crystal & space group & system & method & remark & result \\
\hline
Sc$_{2}$S$_{3}$ & Fddd & oxygen dopant on a sulfur site (O$_{\mathrm{S}}$), under the most favorable growth conditions for the defect & ML-r2SCAN with HSE06 band edges & further charges may be stable & formation energy with Fermi level in mid gap 0.85 eV \\
Tm3Sc10GaAu2O24 & C2/c & - & ML-r2SCAN meta-GGA & - & hole mass 4.7 m_e \\